trigonal BaMg<sub>2</sub>Sb<sub>2</sub>(10-11)/tetragonal Ca<sub>4</sub>As<sub>2</sub>O(001) heterojunction by ML-r2SCAN+rVV10 with HSE06 band edges => valence-band offset (BaMg<sub>2</sub>Sb<sub>2</sub> minus Ca<sub>4</sub>As<sub>2</sub>O) 0.48 eV
Pm-3m KMgF3(100) on P31c Ge3N4(10-10) by ML-r2SCAN+rVV10 with HSE06 band edges => valence-band offset (KMgF<sub>3</sub> minus Ge<sub>3</sub>N<sub>4</sub>) -3.73 eV
tetragonal Ag<sub>2</sub>BaGeS<sub>4</sub>(001)/cubic CdTe(110) heterojunction by ML-r2SCAN+rVV10 with HSE06 band edges => valence-band offset (Ag<sub>2</sub>BaGeS<sub>4</sub> minus CdTe) 0.01 eV
rock-salt MgO(100)/rhombohedral CaGa<sub>2</sub>As<sub>2</sub>(10-14) heterojunction by ML-r2SCAN+rVV10 with HSE06 band edges => valence-band offset (MgO minus CaGa<sub>2</sub>As<sub>2</sub>) -4.30 eV
trigonal Ag<sub>2</sub>BaS<sub>2</sub>(0001)/cubic Si(100) heterojunction, lattice match 3 by ML-r2SCAN+rVV10 with HSE06 band edges => valence-band offset (Ag<sub>2</sub>BaS<sub>2</sub> minus Si) -0.88 eV
L-Mg<sub>2</sub>NF(101)/monoclinic Pb<sub>2</sub>O<sub>3</sub>(100) heterojunction by ML-r2SCAN+rVV10 with HSE06 band edges => valence-band offset (Mg<sub>2</sub>NF minus Pb<sub>2</sub>O<sub>3</sub>) 0.62 eV
tetragonal K<sub>2</sub>PdCl<sub>4</sub>(100)/cubic SrF<sub>2</sub>(111) heterojunction by ML-r2SCAN+rVV10 with HSE06 band edges => valence-band offset (K<sub>2</sub>PdCl<sub>4</sub> minus SrF<sub>2</sub>) 3.35 eV
orthorhombic SrSi<sub>6</sub>N<sub>8</sub>(010)/orthorhombic ScAlN<sub>2</sub>(110) [wurtzite (10-10)] heterojunction by ML-r2SCAN+rVV10 with HSE06 band edges => valence-band offset (SrSi<sub>6</sub>N<sub>8</sub> minus ScAlN<sub>2</sub>) 0.37 eV